Surrogate-model predictions

crystal, space group, case, method, result
zinc blende SiGe, "F-43m, no. 216", "vacancy on the silicon sublattice complexed with a platinum atom occupying a silicon lattice site, alloy in an ordered configuration", ML-estimated HSE, binding energy (positive if they attract) (Pt_Si(+1) + v_Si(0) → Pt_Si–v_Si(+1)) 0.79 eV
Ge (germanium), -, germanium self-interstitial complexed with vanadium at a substitutional site, surrogate HSE, binding energy (positive if they attract) (vanadium_Ge(-1) + Ge_i(+2) → vanadium_Ge–Ge_i(+1)) 1.9 eV
GaN (gallium(III) nitride), -, interstitial vanadium complexed with interstitial fluorine, ML-HSE, binding energy (positive if they attract) (F_i(-1) + vanadium_i(+2) → F_i–vanadium_i(+1)) 1.48 eV
monoclinic hafnia, -, interstitial sodium complexed with a calcium atom occupying a hafnium lattice site, ML-predicted HSE, binding energy (positive if they attract) (Ca_Hf(-2) + Na_i(+1) → Ca_Hf–Na_i(-1)) 0.77 eV
bixbyite indium(III) oxide, "Ia-3, no. 206", oxygen self-interstitial complexed with a calcium atom occupying an indium lattice site, ML-HSE, binding energy (positive if they attract) (Fermi level at the host's own trapped hole's level) 1.02 eV
GaAs (gallium(III) arsenide), -, vacancy on the arsenic sublattice complexed with a strontium atom occupying a gallium lattice site, estimated HSE, binding energy (positive if they attract) (Fermi level at the valence band's top) 1.86 eV
monoclinic ZrO2, P21/c, vacancy of O next to interstitial Ni, ML-estimated HSE, binding energy (positive if they attract) (between neutral defects) 1.06 eV
AlN (aluminum nitride), -, cadmium atom occupying an aluminum lattice site complexed with an arsenic atom occupying a nitrogen lattice site, ML-HSE, binding energy (positive if they attract) (As_N(+2) + Cd_Al(0) → As_N–Cd_Al(+2)) 2.15 eV
2H-MoS2, P63/mmc, La on Mo's site next to interstitial Fe, ML-predicted HSE, binding energy (positive if they attract) (La_Mo(-1) + Fe_i(+1) → La_Mo–Fe_i(0)) 0.59 eV
2H-tungsten diselenide, -, interstitial lithium complexed with a magnesium atom occupying a tungsten lattice site, ML-HSE, binding energy (positive if they attract) (Mg_W(0) + Li_i(+1) → Mg_W–Li_i(+1)) 0.33 eV
4H-silicon carbide, -, interstitial chlorine complexed with antisite silicon on the carbon sublattice, ML-HSE, binding energy (positive if they attract) (between neutral defects) 0.62 eV
β-silicon nitride, "P63/m, no. 176", interstitial lithium complexed with a hafnium atom occupying a silicon lattice site, estimated HSE, binding energy (positive if they attract) (Hf_Si(0) + Li_i(+1) → Hf_Si–Li_i(+1)) 0.24 eV
MgO, Fm-3m, O on Mg's site next to interstitial F, ML-HSE, binding energy (positive if they attract) (O_Mg(0) + F_i(-1) → O_Mg–F_i(-1)) 1.65 eV
zircon (ZrSiO4), -, titanium atom occupying a zirconium lattice site complexed with a lithium atom occupying a zirconium lattice site, ML-estimated HSE, binding energy (positive if they attract) (between neutral defects) 0.24 eV
tetragonal germania, -, interstitial chlorine complexed with a hafnium atom occupying a germanium lattice site, ML-estimated HSE, binding energy (positive if they attract) (Hf_Ge(0) + Cl_i(+1) → Hf_Ge–Cl_i(+1)) 0.39 eV
GaSb (gallium antimonide), -, tantalum atom occupying a gallium lattice site complexed with a copper atom occupying a gallium lattice site, ML-predicted HSE, binding energy (positive if they attract) (between neutral defects) 0.12 eV
beta-gallium(III) oxide, "C2/m, no. 12", interstitial nitrogen complexed with a zinc atom occupying a gallium lattice site, surrogate HSE, binding energy (positive if they attract) (Zn_Ga(-1) + N_i(0) → Zn_Ga–N_i(-1)) 0.16 eV
HfZrO4 (HZO), "Pc, no. 7", "hafnium self-interstitial complexed with a strontium atom occupying a hafnium lattice site, alloy in an ordered configuration", ML-HSE, binding energy (positive if they attract) (between neutral defects) 7.77 eV
tetragonal SrTiO3, I4/mcm, Hf on Ti's site next to Sc on Ti's site, ML-HSE, binding energy (positive if they attract) (between neutral defects) -0.17 eV
hexagonal La2O3, P-3m1, interstitial Cr next to interstitial K, ML-HSE, binding energy (positive if they attract) (Cr_i(+2) + K_i(+1) → Cr_i–K_i(+3)) -0.07 eV
Si2N2O, Cmc21, Cl on N's site next to Lu on Si's site, ML-predicted HSE, binding energy (positive if they attract) (Cl_N(+2) + Lu_Si(0) → Cl_N–Lu_Si(+2)) 1.18 eV
alpha-quartz silicon dioxide, -, vacancy on the oxygen sublattice complexed with a niobium atom occupying a silicon lattice site, ML-HSE, binding energy (positive if they attract) (between neutral defects) 1.08 eV
diamond (carbon), -, palladium at a substitutional site complexed with phosphorus at a substitutional site, ML-HSE, binding energy (positive if they attract) (P_C(+1) + Pd_C(0) → P_C–Pd_C(+1)) -0.22 eV
anatase titania, "I41/amd, no. 141", interstitial nickel complexed with a fluorine atom occupying an oxygen lattice site, ML-HSE, binding energy (positive if they attract) (F_O(+1) + Ni_i(+1) → F_O–Ni_i(+2)) -0.12 eV
CuAu-I ordered InGaAs2, "P-4m2, no. 115", "silicon atom occupying a gallium lattice site complexed with an aluminum atom occupying a gallium lattice site, alloy in an ordered configuration", estimated HSE, binding energy (positive if they attract) (Al_Ga(0) + Si_Ga(+1) → Al_Ga–Si_Ga(+1)) -0.03 eV
rutile stannic oxide, "P42/mnm, no. 136", magnesium atom occupying a tin lattice site complexed with a hafnium atom occupying a tin lattice site, estimated HSE, binding energy (positive if they attract) (Fermi level at the conduction band's bottom) 0.25 eV
alpha-aluminum oxide, -, phosphorus atom occupying an aluminum lattice site complexed with a molybdenum atom occupying an aluminum lattice site, ML-predicted HSE, binding energy (positive if they attract) (Mo_Al(0) + P_Al(0) → Mo_Al–P_Al(0)) 1.02 eV
h-boron nitride, -, tin atom occupying a boron lattice site complexed with a phosphorus atom occupying a nitrogen lattice site, ML-predicted HSE, binding energy (positive if they attract) (P_N(+2) + Sn_B(+1) → P_N–Sn_B(+3)) 0.42 eV
HfSiO4 (hafnium orthosilicate), "I41/amd, no. 141", sodium atom occupying a hafnium lattice site complexed with a molybdenum atom occupying a silicon lattice site, ML-estimated HSE, binding energy (positive if they attract) (Mo_Si(+2) + Na_Hf(0) → Mo_Si–Na_Hf(+2)) 0.46 eV
wurtzite beryllia, "P63mc, no. 186", interstitial lithium complexed with a phosphorus atom occupying a beryllium lattice site, estimated HSE, binding energy (positive if they attract) (Fermi level at mid-gap) -0.62 eV
GaP (gallium(III) phosphide), -, bromine atom occupying a phosphorus lattice site complexed with a bromine atom occupying a phosphorus lattice site, surrogate HSE, binding energy (positive if they attract) (between neutral defects) 0.42 eV
C-type scandia, -, vacancy on the oxygen sublattice complexed with a sulfur atom occupying an oxygen lattice site, ML-estimated HSE, binding energy (positive if they attract) (S_O(+2) + v_O(+2) → S_O–v_O(+4)) -0.13 eV